Machine-learning estimates, not calculations

At the surrogate r²SCAN+rVV10 level, A15 Nb3Te(111) deposited on A15 Nb3Au(111) shows a work of separation of 4.63 J/m².
According to surrogate r²SCAN+rVV10, P4/mmm NbIr(101) on P212121 BaGeO3(001) (remark: this method failed a lab check: work of separation) has a work of separation of 1.98 J/m².
At the surrogate r²SCAN+rVV10 level, hexagonal Ti2AlC(0001) deposited on C15 LuIr2(110) shows a work of separation of 5.03 J/m².
At the surrogate r²SCAN+rVV10 level, hexagonal tantalum disilicide (10-10) deposited on cubic rubidium chloride (110) (remark: this method failed a lab check: work of separation) shows a work of separation of 0.99 J/m².
According to surrogate r²SCAN+rVV10, hexagonal titanium(10-10) deposited on tetragonal Ca4As2O(001) (remark: this method failed a lab check: work of separation) has a work of separation of 1.91 J/m².
According to surrogate r²SCAN+rVV10, cubic PdCu3(100) deposited on pyrite-type palladium diarsenide (100) has a work of separation of 2.5 J/m².
According to surrogate r²SCAN+rVV10, fcc copper(100) deposited on WC-type molybdenum phosphide (10-10) has a work of separation of 3.04 J/m².
According to surrogate r²SCAN+rVV10, rhombohedral nickel(II) sulfide (11-20) deposited on cubic niobium nitride (100) has a work of separation of 1.79 J/m².
At the surrogate r²SCAN+rVV10 level, hexagonal molybdenum monocarbide (10-10) deposited on B2 TiTc(100) shows a work of separation of 5.66 J/m².
At the surrogate r²SCAN+rVV10 level, cubic MgAu(110) deposited on cubic niobium-tin(110) shows a work of separation of 2.9 J/m².
According to surrogate r²SCAN+rVV10, Ce(001) on YB-ended YB2(11−21) (aluminium diboride structure) (remark: this method has passed no lab check, and failed one on pairs that react) has a work of separation of 2.57 J/m².
At the surrogate r²SCAN+rVV10 level, cubic titanium cobalt antimonide (110) deposited on tetragonal tin(IV) fluoride (001) shows a work of separation of 1.33 J/m².
At the surrogate r²SCAN+rVV10 level, orthorhombic sodium pentasulfide (110) deposited on cubic barium zirconate (110) shows a work of separation of 0.7 J/m².
At the surrogate r²SCAN+rVV10 level, P42/mnm MnO2(100) on Fm-3m CsF(110) shows a work of separation of 0.77 J/m².
According to surrogate r²SCAN+rVV10, cubic PtSn2(111) deposited on D03 triiron silicide (110) has a work of separation of 2.06 J/m².
According to surrogate r²SCAN+rVV10, tetragonal lead titanate (100) deposited on orthorhombic barium zinc fluoride (010) has a work of separation of 1.08 J/m².